Estimates for ideal, clean interfaces

According to ML-estimated r²SCAN+rVV10, a film of Ir2Si(010) on TiSi2(010) (Cmcm) has a work of separation per unit area of 4.49 J m⁻².

At the ML-estimated r²SCAN+rVV10 level, Fm-3m NdSb(100) on P213 CoSi(111) shows a work of separation per unit area of 2.37 J m⁻².

According to ML-estimated r²SCAN+rVV10, a film of IrO2(101) on fcc Co(110) has a work of separation per unit area of 3.2 J m⁻².

According to ML-estimated r²SCAN+rVV10, P42/mnm TiO2(100) on R-3m RbLaSe2(10-14) has a work of separation per unit area of 0.63 J m⁻².

At the ML-estimated r²SCAN+rVV10 level, a film of LaPt2(110) on HoRh(110) shows a work of separation per unit area of 2.8 J m⁻².

At the ML-estimated r²SCAN+rVV10 level, P21/m NbSe3(001) on I-42d CuGaSe2(101) (remark: this method failed a lab check: work of separation) shows a work of separation per unit area of 0.44 J m⁻².

According to ML-estimated r²SCAN+rVV10, Pm-3m SmRh(110) on Im-3m Nb(110) has a work of separation per unit area of 3.43 J m⁻².

According to ML-estimated r²SCAN+rVV10, a film of Ta4N5(001) on CdAs2O6(10-12) (remark: this method failed a lab check: work of separation) has a work of separation per unit area of 2.37 J m⁻².